yeah Be₂Ti₃Sr₆Si₃Se₂₀ has an ML-estimated shear modulus G of 20.5 GPa

yeah CaSn3Te10O27 has an ML-estimated shear modulus G of 28.6 GPa

yeah Re₃N₂ has an ML-estimated shear modulus G of 211 GPa